Surrogate-model predictions

surrogate r²SCAN+rVV10 predicts that a film of YRh2(110) on HfMo2(110) has an ideal work of separation (W_sep) of 5.6 J m⁻².
surrogate r²SCAN+rVV10 predicts that a film of KMgF3(110) on NdRhO3(100) has an ideal work of separation (W_sep) of 1.9 J m⁻².
surrogate r²SCAN+rVV10 predicts that a film of CoAl(110) on IrO2(100) has an ideal work of separation (W_sep) of 3.5 J m⁻².
surrogate r²SCAN+rVV10 gives N-terminated ε-Fe2N-structured Ta2N(−12−11) with a CuPd(110) overlayer (remark: this method has passed no lab check, and failed one on pairs that react) a separation work of 3.4 J m⁻².
surrogate r²SCAN+rVV10 predicts that orthorhombic perovskite-structured LaScO3(010) with a La(001) overlayer (remark: this method failed a lab check: a work of adhesion's change between two substrates) has a separation work of 2.1 J m⁻².
surrogate r²SCAN+rVV10 gives a film of HfC(100) on hexagonal C(0001) an ideal work of separation (W_sep) of 0.5 J m⁻².
surrogate r²SCAN+rVV10 gives a film of HfIr3(111) on InSb(111)A (remark: this method failed a lab check: work of separation) an ideal work of separation (W_sep) of 2.5 J m⁻².
surrogate r²SCAN+rVV10 predicts that a film of ZrB2(0001) on Ag(111) has an ideal work of separation (W_sep) of 3.1 J m⁻².
surrogate r²SCAN+rVV10 gives a film of RbI(110) on ScTaO4(110) an ideal work of separation (W_sep) of 0.6 J m⁻².
surrogate r²SCAN+rVV10 gives a film of PtTe(0001) on TiGe2(111) an ideal work of separation (W_sep) of 0.7 J m⁻².
surrogate r²SCAN+rVV10 predicts that a film of Sn(101) on V2AlC(10-10) has an ideal work of separation (W_sep) of 1.8 J m⁻².
surrogate r²SCAN+rVV10 predicts that C40-structured VSi2(0001) with a Mo(110) overlayer (remark: this method has passed no lab check, and failed one on pairs that react) has a separation work of 5 J m⁻².
surrogate r²SCAN+rVV10 predicts that a film of KrF2(101) on GaP(100) has an ideal work of separation (W_sep) of 3.2 J m⁻².
surrogate r²SCAN+rVV10 gives litharge-structured PbO(001) with a Pt(001) overlayer (remark: this method failed a lab check: a work of adhesion's change between two substrates) a separation work of 1.4 J m⁻².
surrogate r²SCAN+rVV10 gives Ta-terminated ε-Fe2N-structured Ta2N(10−11) with a Hf(0001) overlayer (remark: this method has passed no lab check, and failed one on pairs that react) a separation work of 4.5 J m⁻².
surrogate r²SCAN+rVV10 predicts that a film of HfSi(001) on Pt(110) has an ideal work of separation (W_sep) of 5 J m⁻².